A machine-learned model estimated all of the following values to approximate the stated functional; they are not calculations or measurements. Some random noise has been added.

System: ZrSiO4 containing an empty Zr lattice site and an extra Li atom between lattice sites as nearest neighbours (remark: all defects neutral); functional: ML-estimated HSE06; binding energy: 6.3 eV.
ML-estimated r2SCAN+rVV10 | Co(0001) deposited over an amount of O equivalent to 0.20 ML on rock salt-type TaN(110) (remark: this method has passed no lab check, and failed one on pairs that react) | relaxed separation work (lower of the values for leaving the impurity on the film or on the substrate) | 2.3 J/m2
For the relaxed adhesion energy (work per area to split the interface, minimized over which surface keeps the impurity) of the interface between Pb(001) and β-YF3-type YF3(001) containing O impurities at 1.3e15 cm⁻² (remark: not checked against measurements), ML-estimated r2SCAN yields about 0.6 J/m².
The predicted capture energy (drop in energy on adding one neutral interstitial to the neutral cluster) for one B atom in an interstitial position trapped by the vacancy-dopant cluster SeV in silicon, using ML-estimated HSE06, is about 5.7 eV.
The defect binding energy (pair and separate parts all uncharged, positive means bound) obtained with ML-estimated HSE06 for Nb on a host lattice site in the first coordination shell of a single Hf interstitial in germanium is about 1.6 eV.
We report the ML-estimated HSE06 interstitial binding energy (relative to the existing neutral cluster and a distant neutral interstitial, positive if bound) for the defect in germanium made by adding interstitial Al to a vacancy decorated with three In on adjacent substitutional sites as 2.8 eV.
For reference, the ML-estimated HSE06 pair binding energy (neutral charge states, negative if unbound) for germanium containing the Hf interstitial and Mn occupying one Ge site as nearest neighbours is 2.6 eV.
Note that the ML-estimated HSE06 neutral-pair binding energy (positive when the pair is more stable than its separate neutral parts) for SiGe containing an interstitial Au atom and the S_i defect as nearest neighbours is 1.0 eV.
In this work, the neutral complex binding energy for the 1NN complex of an extra Cr atom between lattice sites with Br on the O sublattice in LaAlO3 at the ML-estimated HSE06 level is about -0.23 eV.
The ML-estimated r2SCAN functional places the bulk-to-interface segregation energy for Ta at an interstitial site located at the Si(110)/Gd3Si5 boundary (remark: an idealized interface) at -3.0 eV.
The short answer is that the ML-estimated r2SCAN work of separation (relaxed separated slabs minus the joined interface, per unit area, with the impurity on its preferred side) for the Ag(111)/C49-type TiSi2(001) boundary decorated with P at 8.4 atoms per nm² (remark: not checked against measurements) is about 0.9 J/m2.
ML-estimated HSE06 | the nearest-neighbour configuration of an interstitial Pd atom and the C interstitial in SiO2 (P3221) | binding energy (separated minus paired, all defects neutral) | 4.4 eV
For the work of adhesion (energy per area to part the interface into relaxed surfaces, leaving the impurity where the energy is lower) for the Sr(001)/Ti-ended aluminium diboride-type TiB2(0001) junction incorporating 5.4 Si atoms per square nanometre (remark: this method has passed no lab check, and failed one on pairs that react), the ML-estimated r2SCAN+rVV10 value is about 2.3 J/m2.
In the ML-estimated HSE06 description of substitutional Cl on the Sb site paired with Ti substituting for Ga at nearest-neighbour distance in zinc-blende GaSb, the binding energy (drop in energy from two distant neutral defects to one neutral pair) is 1.1 eV.
The ML-estimated HSE06 prediction for the neutral binding energy (referenced to the two isolated neutral defects, positive if pairing is favoured) of interstitial Mo paired with substitutional Pd on the Si site at nearest-neighbour distance in silicon is 2.1 eV.
